These calculated values have been blurred a little, so none is exact.

The conduction band offset (CaSnF6 relative to HfZrO4) obtained with approximate r2SCAN+rVV10 with HSE06 band edges for CaSnF6(01-12)/monoclinic HfZrO4(102) [ferroelectric hafnia (210)] is -1.32 eV.
Q: What is the approximate r2SCAN+rVV10 with HSE06 band edges conduction band offset (AlAs relative to BaSrTi2O6) for F-43m AlAs(110) on I4mm BaSrTi2O6(100) [perovskite (110)]? A: about 1.95 eV.
In approximate r2SCAN+rVV10 with HSE06 band edges, the conduction band offset (BeSiN2 relative to BaAgP) associated with Pna21 BeSiN2(120) on P63/mmc BaAgP(10-12) is about 2.8 eV.
The conduction band offset (BeP2 relative to KLaO2) obtained with approximate r2SCAN+rVV10 with HSE06 band edges for BeP2(11-1)/KLaO2(0001) is -4.28 eV.
For the conduction band offset (RbErO2 relative to GaSb) for R-3m RbErO2(10-14) on F-43m GaSb(110) (remark: 4f levels left out), the approximate r2SCAN+rVV10 with HSE06 band edges value is about 2.42 eV.
The conduction band offset (TiPtGe relative to YCuO2) obtained with approximate r2SCAN+rVV10 with HSE06 band edges for TiPtGe(100)/YCuO2(11-22) is about 0.00 eV.
For the conduction band offset (HfS3 relative to IrF3) of HfS3(001)/IrF3(10-14), approximate r2SCAN+rVV10 with HSE06 band edges yields about -2.02 eV.
Our approximate r2SCAN+rVV10 with HSE06 band edges estimate of the conduction band offset (Si3N4 relative to Bi2GeTe4) for P63/m Si3N4(10-10) on R-3m Bi2GeTe4(0001) is about 4.16 eV.
Note that the approximate r2SCAN+rVV10 with HSE06 band edges conduction band offset (RbO relative to K2PdCl4) for RbO(001)/K2PdCl4(201) is about 1.7 eV.
Entry for CaWO4(101)/LaCuO2(01-12): approximate r2SCAN+rVV10 with HSE06 band edges conduction band offset (CaWO4 relative to LaCuO2) = about -0.23 eV.
For the conduction band offset (BN relative to Na3Sb) for hexagonal BN(0001)/Na3Sb(0001), the approximate r2SCAN+rVV10 with HSE06 band edges value is 1.32 eV.
For ScNiSb(110)/TiO2(101) (I4_1/amd), we find the approximate r2SCAN+rVV10 with HSE06 band edges conduction band offset (ScNiSb relative to TiO2) to be 1.0 eV.
Our approximate r2SCAN+rVV10 with HSE06 band edges estimate of the conduction band offset (K3P relative to Ca2SiO4) for K3P(10-10)/Ca2SiO4(010) is -1.0 eV.
For the conduction band offset (Cu2CdGeTe4 relative to ZnGa2O4) of Cu2CdGeTe4(001)/ZnGa2O4(100), approximate r2SCAN+rVV10 with HSE06 band edges yields about -0.31 eV.
We report the approximate r2SCAN+rVV10 with HSE06 band edges conduction band offset (RhF3 relative to Ba3As14) for RhF3(10-14)/Ba3As14(010) as about 1.03 eV.
